Values estimated by a neural network (not simulated directly)

With ML-BEEF-vdW, on RPBE's structures, we obtain for the (11-20) surface of ZnLu2(SeO4)4 (space group P6422) an adsorption energy of O by BEEF-vdW of 3.10 eV.

With ML-RPBE, we obtain for the (110) facet of chalcopyrite magnesium germanium diphosphide an adsorption energy of H by RPBE of -0.10 eV.

Calculations on the (01-14) facet of trigonal Hf4 La2 Se1 Te5 (space group P-3m1) with ML-RPBE yield an adsorption energy of H by RPBE of -0.68 eV.

Calculations on the (001) facet of monoclinic Be4 Co10 In9 Ti13 (space group P21) with ML-r2SCAN meta-GGA yield an adsorption energy of OH by r2SCAN of -1.73 eV.

Calculations on the (001) facet of tetragonal O7 Sr3 W2 (space group I4/mmm) with ML-RPBE yield an adsorption energy of CH3 by RPBE of 0.72 eV.

With an ML model of the study of adsorption in HSE06+D4 (starting from r2SCAN's structures), we obtain for the (001) facet of orthorhombic Au1 Rh5 (space group Cmmm) an adsorption energy of H by HSE06+D4 of -0.59 eV.

With an ML model of the study of adsorption in HSE06 (starting from r2SCAN's structures), we obtain for the (010) surface of BaNiZn3 (space group Cmmm) an adsorption energy of O by HSE06 of -0.97 eV.

With ML-RPBE, we obtain for the (107) surface of Fe3Ir4 (space group I4/mmm) an adsorption energy of O by RPBE of 0.02 eV.

Calculations on the (110) facet of tetragonal Ag2 Be1 Sn1 Te4 (space group I-4) with an ML model of the study of adsorption in HSE06+D4 (starting from r2SCAN's structures) yield an adsorption energy of CO by HSE06+D4 of -0.66 eV.

Calculations on the (130) surface of TlAlO2 (space group Cmcm) with ML-RPBE yield an adsorption energy of N by RPBE of 1.97 eV.

With an ML model of the study of adsorption in HSE06+D4 (starting from r2SCAN's structures), we obtain for the (101) facet of orthorhombic La1 Pt1 Si1 (space group Pnma) an adsorption energy of H2O by HSE06+D4 of -0.84 eV.

Calculations on the (110) facet of cubic Mn2 Ta1 Te1 (space group Fm-3m) with ML-RPBE yield an adsorption energy of H by RPBE of -0.55 eV.

With ML-r2SCAN meta-GGA, we obtain for the (101) facet of tetragonal Co1 Ga1 Ru1 Si1 (space group P4/nmm) an adsorption energy of H by r2SCAN of -0.48 eV.

With ML-r2SCAN meta-GGA, we obtain for the (001) facet of monoclinic B4 Co3 La2 Ru3 (space group P2/m) an adsorption energy of NH3 by r2SCAN of -1.13 eV.

Calculations on the (100) facet of tetragonal Cu6 O8 Os1 (space group I422) with ML-r2SCAN meta-GGA yield an adsorption energy of H by r2SCAN of -1.14 eV.

With ML-RPBE, we obtain for the (031) surface of LaYSc4Cu2 (space group Pmmm) an adsorption energy of CH3 by RPBE of -0.05 eV.

With ML-r2SCAN meta-GGA, we obtain for the (110) facet of cubic Pd2 Sc1 Si1 (space group Fm-3m) an adsorption energy of H by r2SCAN of -0.61 eV.

Calculations on the (11-20) surface of Sc2AsSe (space group P63/mmc) with ML-r2SCAN meta-GGA yield an adsorption energy of F by r2SCAN of -3.17 eV.

Calculations on the (001) facet of orthorhombic Ba3 Mo16 O23 (space group Cmmm) with an ML model of the study of adsorption in HSE06+D4 (starting from r2SCAN's structures) yield an adsorption energy of O by HSE06+D4 of -0.03 eV.

Calculations on the (103) facet of orthorhombic B2 Co5 Ga1 (space group Immm) with an ML model of the study of adsorption in HSE06 (starting from r2SCAN+rVV10's structures) yield an adsorption energy of H by HSE06 of -0.68 eV.

With ML-RPBE, we obtain for the (110) surface of Ti5Al4Co9Ge (space group P41212) an adsorption energy of O by RPBE of -1.83 eV.

With ML-r2SCAN meta-GGA, we obtain for the (20-1) facet of monoclinic Fe1 Sc1 Zr1 (space group C2/m) an adsorption energy of NH3 by r2SCAN of -1.08 eV.

With ML-RPBE, we obtain for the (0001) facet of trigonal Al2 Nb3 P2 Sc1 (space group P3m1) an adsorption energy of H by RPBE of -1.06 eV.

Calculations on the (001) facet of tetragonal P3 Y5 (space group I4/mcm) with ML-RPBE yield an adsorption energy of N by RPBE of -2.62 eV.

With an ML model of the study of adsorption in HSE06+D4 (starting from r2SCAN's structures), we obtain for the (100) surface of Li4BiCoO6 (space group C2) an adsorption energy of H2O by HSE06+D4 of -1.16 eV.

With an ML model of the study of adsorption in HSE06+D4 (starting from r2SCAN's structures), we obtain for the (102) facet of tetragonal Al2 Ge1 S1 (space group I-42d) an adsorption energy of S by HSE06+D4 of -1.12 eV.

Calculations on the (100) facet of cubic iridium ditelluride (space group Pa-3) with ML-RPBE yield an adsorption energy of S by RPBE of 0.34 eV.

With an ML model of the study of adsorption in HSE06+D4 (starting from r2SCAN's structures), we obtain for the (100) facet of monoclinic Ga1 Pd1 Sc2 (space group P21/m) an adsorption energy of O by HSE06+D4 of -2.62 eV.

With ML-r2SCAN meta-GGA, we obtain for the (10-14) facet of rhombohedral As1 Te1 Zr2 (space group R-3m) an adsorption energy of O by r2SCAN of -1.24 eV.

With ML-RPBE, we obtain for the (0001) facet of hexagonal Cr1 Nb3 Se6 (space group P6322) an adsorption energy of CO by RPBE of -1.22 eV.

Calculations on the (111) facet of orthorhombic B2 Rh2 Y1 (space group Fddd) with an ML model of the study of adsorption in HSE06 (starting from r2SCAN's structures) yield an adsorption energy of O by HSE06 of -1.67 eV.

Calculations on the (10-1) surface of Ti9Ni7Ge8 (space group Pm) with ML-RPBE yield an adsorption energy of H by RPBE of -0.80 eV.